Rough figures, taken from calculations and perturbed at random

Q: What does approximate HSE06 give for the Ga-on-Si substitution adjacent to Si on the C sublattice in 4H-SiC (remark: Ga_Si–Si_C can rearrange into a lower defect)?
A: The stabilization energy of the pair in Ga_Si(-1) + Si_C(+1) → Ga_Si–Si_C(0) is 0.95 eV.

Task: estimate the approximate HSE06 result for a complex of the O vacancy and a vacant O site in cubic Sc2O3 (Ia-3).
Answer: energy lowering upon pairing, v_O(-1) + v_O(0) → v_O–v_O(-1) 0.8 eV

Q: What does approximate HSE06 give for the Be_Ga-In_Ga pair in zinc-blende GaAs (F-43m)?
A: The binding energy (positive if they attract) (Be_Ga(-1) + In_Ga(0) → Be_Ga–In_Ga(-1)) is 0.35 eV.

Q: What does approximate HSE06 give for a complex of a N_O substitution and substitutional nitrogen on the oxygen sublattice in alpha-quartz GeO2 (P3121)?
A: The fixed-charge binding energy for N_O(0) + N_O(0) → N_O–N_O(0) is 1.6 eV.

Q: What does approximate HSE06 give for the C_N-Mg_B complex in zinc-blende BN?
A: The depth of the +1/0 level below the CBM is 6.32 eV.

Q: What does approximate HSE06 give for a complex of In substituting for Hf and a Ta_Hf substitution in monoclinic HfO2 (P21/c)?
A: The transition level below conduction band (+1/0) is 5.51 eV.

Q: What does approximate HSE06 give for Sr substituting for Hf next to W in place of one Hf atom in Hf0.5Zr0.5O2 in hafnia's polar orthorhombic form, with Hf and Zr in alternate (001) planes (remark: some electrons of Sr_Hf–W_Hf(-5) may be the host's own; Sr_Hf–W_Hf(-5) may not be converged; some electrons of Sr_Hf–W_Hf(-6) may be the host's own; Sr_Hf–W_Hf(-6) may not be converged)?
A: The location of ε(-5/-6) above the valence band edge is 5.61 eV.

Q: What does approximate HSE06 give for a complex of Be on the C site and P substituting for C in diamond?
A: The E(+1/0) − E_VBM is 0.96 eV.

Task: estimate the approximate HSE06 result for substitutional Y on the Ca site paired with O at a site normally held by F at nearest-neighbour distance in fluorite CaF2.
Answer: energy released by the reaction O_F(-1) + Y_Ca(+1) → O_F–Y_Ca(0) 1.22 eV

Q: What does approximate HSE06 give for the nearest-neighbour configuration of Ge occupying one Al site and Ge at a site normally held by Al in wurtzite AlN?
A: The +2/0 ionization level above the VBM is 4.42 eV.

Task: estimate the approximate HSE06 result for the La_Zr-La_Zr complex in zircon, ZrSiO4.
Answer: binding energy of the complex formed via La_Zr(-1) + La_Zr(0) → La_Zr–La_Zr(-1) 0.01 eV

Task: estimate the approximate HSE06 result for substitutional N on the O site adjacent to one Cl atom in place of a host O atom in Cu2O (Pn-3m) (remark: Cl_O–N_O can rearrange into a lower defect).
Answer: binding energy (positive if they attract) (Fermi level at mid-gap) 0.89 eV

Task: estimate the approximate HSE06 result for C occupying one Si site and a single Cr interstitial on neighbouring sites in c-Si.
Answer: binding energy of the pair in charge state +1 0.1 eV

Task: estimate the approximate HSE06 result for the Al_Mg-B_Mg pair in MgO (Fm-3m) (remark: Al_Mg–B_Mg can rearrange into a lower defect).
Answer: location of ε(+2/+1) above the valence band edge 5.04 eV

Q: What does approximate HSE06 give for the H_i-O_i complex in bixbyite In2O3?
A: The binding energy (positive if they attract) (between neutral defects) is 0.75 eV.

Q: What does approximate HSE06 give for Cl on S's site next to a vacancy of W in bulk 2H-WS2?
A: The transition level above valence band (0/-1) is 0.59 eV.

Q: What does approximate HSE06 give for a complex of a N_O substitution and substitutional nitrogen on the oxygen sublattice in baddeleyite (ZrO2)?
A: The equilibrium binding energy at the conduction band's bottom is -0.22 eV.

Task: estimate the approximate r2SCAN result for Sn on the Rh site paired with a Rh vacancy in fcc Rh.
Answer: migration barrier (in all three dimensions) 1.95 eV

Task: estimate the approximate HSE06 result for substitutional Hf on the La sublattice paired with a Zr atom occupying a La site in hexagonal La2O3 (P-3m1).
Answer: stabilization energy of the pair in Hf_La(+1) + Zr_La(-1) → Hf_La–Zr_La(0) 0.5 eV

Q: What does approximate HSE06 give for the nearest-neighbour pair of the Al-on-Si substitution and interstitial O in β-Si3N4 (P63/m)?
A: The +1/0 ionization level above the VBM is -0.28 eV.

Q: What does approximate HSE06 give for the Ge_Si-O_i pair in α-quartz SiO2?
A: The ε(+2/+1) referenced to the valence band edge is 0.8 eV.

Q: What does approximate HSE06 give for mobile interstitial Ag in the +1 charge state in LaAlO3 (R-3c) (rhombohedral)?
A: The migration barrier (in all three dimensions) is 1.39 eV.

Task: estimate the approximate HSE06 result for Nb on the Ti site next to a V_Ti vacancy in rutile TiO2 (remark: sensitive to the host's soft mode).
Answer: pair binding energy for a Fermi level at the host's own trapped electron's level -0.05 eV

Task: estimate the approximate HSE06 result for the interstitial W atom [0] in GaP (F-43m) (zinc-blende) (remark: If the spin changes on the way, to 2 unpaired electrons, the barrier in r2SCAN in the smaller cell could be as low as 2.00 eV; If the spin changes on the way, to 4 unpaired electrons, the barrier in r2SCAN could be as low as 1.76 eV; If the spin changes on the way, to 4 unpaired electrons, the barrier in HSE06 could be as low as 1.84 eV).
Answer: diffusion barrier (in all three dimensions) 2.47 eV